Properties predicted by machine learning for materials that may not exist:

Within ML-DFT-HSE06, Rb<sub>3</sub>TlLa<sub>4</sub>Te<sub>8</sub> (#166) is found to have an estimated bandgap energy of 1.9 eV.
AlF<sub>3</sub> (#167) was studied in ML-DFT-HSE06, where its estimated bandgap energy equals 10.4 eV.
KSi<sub>2</sub>As<sub>3</sub> (#15) was studied in ML-DFT-HSE06, where its estimated bandgap energy equals 1.3 eV.
SbAsSeSO (#51) was studied in ML-DFT-HSE06, where its estimated bandgap energy equals 1.7 eV.
Within ML-DFT-HSE06, Mg<sub>3</sub>GeO<sub>6</sub> (#206) is found to have an estimated bandgap energy of 4.3 eV.
Within ML-HSE06+D3, ZnAl<sub>4</sub>Sb<sub>4</sub>S (#82) is found to have an estimated bandgap energy of 1.6 eV.
Within ML-DFT-HSE06, K7PbPdTa7O24 (R3m) is found to have an estimated bandgap energy of 2.9 eV.
Within ML-DFT-HSE06, CsK2Cu3As2 (R-3m) is found to have an estimated bandgap energy of 1.8 eV.
Within ML-DFT-HSE06, SrTi<sub>3</sub>Be<sub>15</sub>Al<sub>6</sub>O<sub>31</sub> (#8) is found to have an estimated bandgap energy of 4.5 eV.
Mo17ReS36 (Amm2, no. 38) was studied in ML-HSE06+D3, where its estimated bandgap energy equals 0.6 eV.
GdY<sub>4</sub>B<sub>15</sub>C<sub>4</sub> (#139) was studied in ML-DFT-HSE06, where its estimated bandgap energy equals 0.0 eV.
AgC<sub>3</sub>O<sub>2</sub>N<sub>4</sub>H<sub>3</sub> (#2) was studied in ML-DFT-HSE06, where its estimated bandgap energy equals 4.3 eV.
ordered Rb<sub>1.5</sub>Li<sub>0.5</sub>MgCl<sub>4</sub> (#123) was studied in ML-DFT-HSE06, where its estimated bandgap energy equals 6.0 eV.
Within ML-DD-RSH-CAM with spin-orbit coupling, AcAsS (#62) is found to have an estimated bandgap energy of 0.6 eV.
Within ML-DFT-HSE06, ordered Mg<sub>0.5</sub>Zn<sub>0.5</sub>Br<sub>2</sub> (#63) is found to have an estimated bandgap energy of 4.6 eV.
Within ML-HSE06 with spin-orbit coupling, RbTaS3 (P2_1/m, no. 11) is found to have an estimated bandgap energy of 1.3 eV.